ML estimates for possibly hypothetical materials (not simulated directly):

With ML-r²SCAN, we obtain for W46Ni19B6P29 glass (remark: a learned potential made the glass) a density of 12.80 g/cm³. With ML-r²SCAN+rVV10, we obtain for amorphous 51.2Ta2O5·42.5SiO2·6.3Al2O3 (remark: a learned potential made the glass) a density of 5.80 g/cm³. Calculations on amorphous Zr0.81Si0.1Al0.09O1.422N0.355 with ML-r²SCAN+rVV10 (remark: a learned potential made the glass) yield a density of 5.12 g/cm³. With ML-r²SCAN+rVV10, we obtain for amorphous Co55P26Bi19 oxide (remark: a learned potential made the glass) a density of 5.37 g/cm³. Calculations on amorphous Al33Se28Te39 with ML-r²SCAN+rVV10 (remark: a learned potential made the glass) yield a density of 4.50 g/cm³. Calculations on amorphous Te56Al32La12 oxide with ML-r²SCAN+rVV10 (remark: a learned potential made the glass) yield a density of 5.01 g/cm³. Calculations on amorphous 39.9Ga2O3·37.8SiO2·22.4HfO2 with ML-r²SCAN+rVV10 (remark: a learned potential made the glass) yield a density of 5.02 g/cm³. With ML-r²SCAN, we obtain for Mn49Mg37Fe14 glass (remark: a learned potential made the glass) a density of 4.18 g/cm³. Calculations on amorphous Ba0.65Pb0.26Y0.09O0.418N0.418 with ML-r²SCAN+rVV10 (remark: a learned potential made the glass) yield a density of 5.88 g/cm³. Calculations on amorphous Ga23Ag13Ge32Se32 with ML-r²SCAN+rVV10 (remark: a learned potential made the glass) yield a density of 5.62 g/cm³. With ML-r²SCAN+rVV10, we obtain for amorphous 34.8B2O3·36.4BaO·16.7Al2O3·12.1SiO2 (remark: a learned potential made the glass) a density of 3.38 g/cm³. Calculations on amorphous Si0.52Al0.31Zr0.17O0.584N0.841 with ML-r²SCAN+rVV10 (remark: a learned potential made the glass) yield a density of 3.49 g/cm³. With ML-r²SCAN+rVV10, we obtain for amorphous 55.7SiO2·35MgO·9.3La2O3 (remark: a learned potential made the glass) a density of 3.50 g/cm³. With ML-r²SCAN, we obtain for Fe60Co31B9 glass (remark: a learned potential made the glass) a density of 7.87 g/cm³. With ML-r²SCAN+rVV10, we obtain for amorphous 30Al2O3·30Li2O·33.3SiO2·6.7La2O3 (remark: a learned potential made the glass) a density of 3.06 g/cm³. With ML-r²SCAN, we obtain for amorphous Co80B13Ni7 (remark: a learned potential made the glass) a density of 8.59 g/cm³. Calculations on amorphous In43Te34Se23 with ML-r²SCAN+rVV10 (remark: a learned potential made the glass) yield a density of 5.65 g/cm³. With ML-r²SCAN+rVV10, we obtain for amorphous B11Se69S20 (remark: a learned potential made the glass) a density of 3.57 g/cm³. Calculations on amorphous Ge49As32Te19 with ML-r²SCAN+rVV10 (remark: a learned potential made the glass) yield a density of 5.26 g/cm³. Calculations on amorphous 60.9HfO2·14.9Ta2O5·24.1TiO2 with ML-r²SCAN+rVV10 (remark: a learned potential made the glass) yield a density of 7.98 g/cm³. Calculations on amorphous Mg32Se68 with ML-r²SCAN+rVV10 (remark: a learned potential made the glass) yield a density of 3.99 g/cm³. With ML-r²SCAN+rVV10, we obtain for amorphous Sc94Ti6 oxide (remark: a learned potential made the glass) a density of 3.84 g/cm³. Calculations on amorphous In65Si18Zn17 oxide with ML-r²SCAN+rVV10 (remark: a learned potential made the glass) yield a density of 5.91 g/cm³. Calculations on amorphous Al0.69Si0.24P0.07O0.676N0.676 with ML-r²SCAN+rVV10 (remark: a learned potential made the glass) yield a density of 3.05 g/cm³.